Surrogate-model predictions

## tetragonal MnAl(201)/PbFCl-type CaHBr(001) interface
ML-estimated r2SCAN+rVV10 results
remark: this method failed a lab check: work of separation
work of interfacial separation: 0.33 J/m2

## rhombohedral PtTe(0001)/TiSi<sub>2</sub>(010) (Cmcm) interface
ML-estimated r2SCAN+rVV10 results
work of interfacial separation: 1.75 J/m2

## Cmcm ScGe2(021) on R-3m PtCoO2(0001)
ML-estimated r2SCAN+rVV10 results
work of interfacial separation: 5.01 J/m2

## rock-salt PaAs(100)/monoclinic CuAl(11-2) interface
ML-estimated r2SCAN+rVV10 results
work of interfacial separation: 1.87 J/m2